Fe (110)/SnO₂ (100) stack by ML-r2SCAN+rVV10 (remark: this method failed a lab check) => work of separation W_sep 2.74 J m-2
Rb14Na8Ta7Ga3Te33 (space group P1) by ML-r2SCAN+rVV10 => predicted bandgap 1.39 eV
LiZnO(AsO₄) (space group Pnma) by ML-r2SCAN+U (remark: without LO-TO splitting) => ω_max(Γ) 1055 cm⁻¹
CoSi (111)/MgH₂ (100) by ML-r2SCAN+rVV10 (remark: this method failed a lab check) => work of separation W_sep 1.86 J m-2
P63mc MoN(10-10) on Fd-3m C(110), fit 2 by ML-r2SCAN+rVV10 with HSE06 band edges (remark: this method failed a lab check) => φBn 4.14 eV
Ti12GaSn3Mo4W3 (space group P21/m) by ML-DFT-r2SCAN => Drude plasma frequency 2.19 eV
ScZr₂In (space group I4/mmm), (001) surface by ML-DFT-r2SCAN => surface formation energy 1.51 J m-2
Y2Mo3O12 (space group Pba2), Rh on Mo's site by ML-r2SCAN with HSE06 band edges (remark: further charges may be stable) => charge-state transition level (0/-) referenced to the VBM 2.45 eV
Ag2ZnSnSeS3 (space group Cm) by ML-r2SCAN+rVV10 (remark: without LO-TO splitting) => ω_max(Γ) 343 cm⁻¹
GaV/a-ZrO₂ by ML-DFT-r2SCAN (remark: a learned potential made the glass; this method failed a lab check) => effective work function (EWF) 4.06 eV
Ba₂CaWO₆ (112)/cubic ZnO (100) heterojunction, fit 2 by ML-r2SCAN+rVV10 with HSE06 band edges => valence band offset of the film with respect to the substrate -0.89 eV
CuAu (101)/CoO-terminated PtCoO₂ (011̄1) stack by ML-r2SCAN+rVV10 (remark: this method failed a lab check) => work of separation W_sep 1.99 J m-2
VGe₂/CdSe (101̄0) interface by ML-r2SCAN with HSE06 band edges (remark: this method failed a lab check) => φBn -0.08 eV
amorphous Fe55Co23B17Zr5 by ML-DFT-r2SCAN (remark: a learned potential made the glass) => density ρ 7.60 g/cm³
Sr₅Ge₃/InGaAs₂ (001) interface by ML-DFT-r2SCAN => interfacial energy γ -0.87 J m-2
Hf₅In₃P (space group P6₃/mcm), P/Hf site exchange, charge: 0 by ML-DFT-r2SCAN => energy cost of swapping two nearby atoms 3.55 eV
melt-quenched amorphous Ta–Si–Hf–O (14.2 at.% Ta, 11.8 at.% Si, 5 at.% Hf and 69 at.% O) by ML-r2SCAN+rVV10 (remark: a learned potential made the glass) => density ρ 5.71 g/cm³
LaPtSbO₆ (space group P312) by ML-DFT-r2SCAN => high-frequency dielectric constant ε∞ (r2SCAN) 4.54
BaCa2Ge3O9 (space group P-1), Co on Ca's site by ML-r2SCAN with HSE06 band edges (remark: further charges may be stable) => charge-state transition level (+/0) referenced to the VBM 1.84 eV
Pa2O5H2 (space group Cmmm) by ML-DFT-r2SCAN => E_f -2.91 eV/atom
Ti₁₉N₂₀ (space group P1̄) by ML-DFT-r2SCAN => Drude plasma frequency 4.36 eV
Sc₄Ni₃Zn (space group I4/mmm), (102) surface by ML-DFT-r2SCAN => surface formation energy 1.51 J m-2
MoNi₃/ZnTe (001) interface by ML-DFT-r2SCAN => interfacial energy γ 1.26 J m-2
LaY4In22Ir6 (space group R3m) by ML-DFT-r2SCAN => E_f -0.48 eV/atom
TiRh4Pt4 (space group Cm), neutral Rh vacancy, Rh-rich by ML-DFT-r2SCAN => defect formation energy 1.34 eV
interface of In₀.₄₃₇₅Al₀.₅₆₂₅As with GaSb, coherently strained to (001)-oriented GaSb by ML-HSE06 + SOC (remark: this method failed a lab check) => conduction band offset of the second layer with respect to the first layer 0.26 eV
Zn₂Mn₃O₈ (space group P3̄) by ML-DFT-r2SCAN => shear elastic modulus 60 GPa
crystalline IrNb/a-HfO₂ by ML-DFT-r2SCAN (remark: a learned potential made the glass) => ideal work of separation with unrelaxed surfaces 3.78 J m-2
Lu₂Al₄Ga₂GeO₁₄ (space group Pnma) by ML-DFT-r2SCAN => CBM effective mass 0.41 mₑ
GaCo₂BiSb₂ (space group I4̄m2) by ML-r2SCAN+rVV10, quasi-harmonic to first order => r²SCAN orientation-averaged coefficient of linear thermal expansion at 300 K 10.0 ×10⁻⁶ K⁻¹
ZnZrN₂ (space group P3m1), neutral point defect V_Zr, Zr-rich by ML-DFT-r2SCAN => defect formation energy 10.19 eV
Na (110)/SnO₂ (110) stack by ML-r2SCAN+rVV10 (remark: this method failed a lab check) => work of separation W_sep 1.82 J m-2